Machine-learning estimates, not calculations

Calculations on Sn on Al's site next to Zn on Al's site in α-Al2O3 in R-3c with surrogate HSE (remark: shallow levels aren't counted) yield a trap level Et − Ev (+1/+2) of 0.15 eV. Calculations on Cu on Zr's site next to Ga on Zr's site in monoclinic ZrO2 in P21/c with ML-HSE yield a complex binding energy (> 0 is attractive) for (Cu_{Zr}-Ga_{Zr})⁻³ formed from Cu_{Zr}⁻² + Ga_{Zr}⁻¹ of 0.1 eV. Calculations on Pd substituting for Ge next to P substituting for Ge in zinc-blende SiGe (long-range-ordered alloy) with ML-estimated HSE yield a complex binding energy (> 0 is attractive) for (P_{Ge}-Pd_{Ge})⁺¹ formed from P_{Ge}⁺¹ + Pd_{Ge}⁰ of 0.18 eV. With ML-HSE, we obtain for interstitial P (Pᵢ) diffusion in diamond-cubic germanium in Fd-3m (q=+1) a migration barrier of 0.51 eV.